These calculated values have been blurred a little, so none is exact

4H-SiC (space group P63mc), B on Si's site next to Ge on Si's site | approximate HSE06 | binding energy (positive if they attract) (B_Si(0) + Ge_Si(0) → B_Si–Ge_Si(0)) -0.25 eV
GaN, C substitutional on N paired with a N vacancy defect | approximate HSE06 | binding energy (positive if they attract) (between neutral defects) 2.42 eV
bixbyite In2O3 (space group Ia-3, cubic), C substitutional on O paired with a F interstitial | approximate HSE06 (remark: C_O–F_i(+2) can rearrange into a lower defect; at or just beyond a band edge in HSE06) | transition level above valence band (+2/0) 3.06 eV
low quartz (SiO2), C substitutional on O paired with an O vacancy defect | approximate HSE06 (remark: C_O–v_O(+2) has rearranged away from the named sites; the host may rearrange around C_O–v_O(+2); a lower state of C_O–v_O(+2) may be missing; C_O–v_O(+2) may not be converged; C_O–v_O(+1) has rearranged away from the named sites) | transition level above valence band (+2/+1) 0.98 eV